Estimated by a model fitted to DFT

When Pt3Sn(111) on top of Ta-terminated tungsten carbide-type TaN(0001) is calculated with estimated r2SCAN+rVV10 (remark: this method has passed no lab check, and failed one on pairs that react), the ideal work of separation is 5.47 J/m^2.
We ran estimated r2SCAN+rVV10 on a film of hexagonal ZnO(10-10) on orthorhombic LaLuO3(111) and found that its ideal work of separation is 1.28 J/m^2.
We ran estimated r2SCAN+rVV10 on a film of cubic NbN(100) on rhombohedral CsICl2(01-12) (remark: this method failed a lab check: work of separation) and found that its ideal work of separation is 1.16 J/m^2.
When a film of tetragonal CuAl2(110) on rhombohedral GeSb2Te4(0001) is calculated with estimated r2SCAN+rVV10 (remark: this method failed a lab check: work of separation), the ideal work of separation is 0.65 J/m^2.